# Output of a DFT surrogate for real and hypothetical materials (not simulated directly)

We ran ML-r²SCAN on a GaKSe2(101) slab in No. 122 and found that its surface energy is 0.34 J/m². We ran ML-r²SCAN on the (100) surface of HfPdGe in Pnma and found that its surface energy is 2.26 J/m². When the (11-20) surface of K2TiCrO6 in R3 is calculated with ML-r²SCAN+rVV10, the surface energy is 0.51 J/m². We ran ML-r²SCAN on the (010) surface of Zn20Al19Sb3Bi20Se18 in Cm and found that its surface energy is 0.45 J/m². We ran ML-r²SCAN on the (110) surface of Hf4V8Co27Ni9 in P4/mmm and found that its surface energy is 2.64 J/m². We ran ML-r²SCAN on a V2Te(213) slab in No. 139 and found that its surface energy is 0.76 J/m². We ran ML-r²SCAN+rVV10 on a Cr3NaS4(0001) slab in No. 186 and found that its surface energy is 0.66 J/m². We ran ML-r²SCAN on the (021) surface of ZrSiSe in Pnma and found that its surface energy is 0.74 J/m².